{"compound": "Gd8Fe8S3O21", "space_group": "I4/mmm", "method": "ML-HSE06", "predicted band gap [eV]": 1.85}
{"compound": "NO₉V₃", "space_group": "No. 9", "method": "ML-evGW0", "predicted band gap [eV]": 3.99}
{"compound": "CdO₇Si₂Sn₂", "space_group": "No. 2", "method": "ML-HSE06", "predicted band gap [eV]": 3.35}
{"compound": "NaNbO₆U", "space_group": "No. 151", "method": "ML-DD-r2SCANH with spin-orbit coupling", "predicted band gap [eV]": 4.58}
{"compound": "Al₈In₂₃LuP₃₂", "space_group": "No. 111", "method": "ML-HSE06", "predicted band gap [eV]": 2.08}
{"compound": "Ca₂GeSnTe₄", "space_group": "No. 6", "method": "ML-HSE06", "predicted band gap [eV]": 0.95}
{"compound": "Ca₅Se₂Sr₅Te₈", "space_group": "No. 139", "method": "ML-GW (G0W0@HSE06)", "predicted band gap [eV]": 3.15}
{"compound": "C₄H₁₂GaNO", "space_group": "No. 14", "method": "ML-HSE06", "predicted band gap [eV]": 6.30}
{"compound": "Cr3WO6", "space_group": "R3", "method": "ML-HSE06", "predicted band gap [eV]": 2.07}
{"compound": "Rb6PbBr8", "space_group": "Imm2", "method": "ML-HSE06", "predicted band gap [eV]": 4.80}
{"compound": "C18H15ClN4O2", "space_group": "P-1", "method": "ML-HSE06", "predicted band gap [eV]": 3.39}
{"compound": "BaIn₄O₇", "space_group": "No. 62", "method": "ML-HSE06", "predicted band gap [eV]": 2.61}
{"compound": "F₈K₆MnO₄TiZr", "space_group": "No. 12", "method": "ML-HSE06", "predicted band gap [eV]": 3.40}
{"compound": "Ta4TlTe2", "space_group": "I4/mmm", "method": "ML-HSE06", "predicted band gap [eV]": 0.00}
{"compound": "Ge₃Mg₄O₁₆Ti₃", "space_group": "No. 157", "method": "ML-DD-RSH-CAM with spin-orbit coupling", "predicted band gap [eV]": 6.00}
{"compound": "Ga₂Gd₂Nd₂O₉", "space_group": "No. 114", "method": "ML-HSE06", "remark": "4f levels left out", "predicted band gap [eV]": 5.32}
{"compound": "Sc6CS2N2", "space_group": "C2/m", "method": "ML-HSE06", "predicted band gap [eV]": 0.00}
{"compound": "C4H16Br3CeO4", "space_group": "P-1", "method": "ML-HSE06", "predicted band gap [eV]": 4.52}
{"compound": "BiHgIO₂", "space_group": "No. 99", "method": "ML-GW (G0W0@r2SCAN)", "predicted band gap [eV]": 2.15}
{"compound": "CaIrF6", "space_group": "C2/c", "method": "ML-HSE06", "predicted band gap [eV]": 2.17}
{"compound": "Mg2TeS", "space_group": "Cm", "method": "ML-DD-r2SCANH with spin-orbit coupling", "predicted band gap [eV]": 3.63}
{"compound": "IrOTh", "space_group": "No. 129", "method": "ML-HSE06", "predicted band gap [eV]": 0.00}
{"compound": "Cs₃F₈PSSn", "space_group": "No. 156", "method": "ML-HSE06", "predicted band gap [eV]": 4.60}
{"compound": "Ba₂Bi₆CdO₁₂", "space_group": "No. 148", "method": "ML-HSE06", "predicted band gap [eV]": 3.39}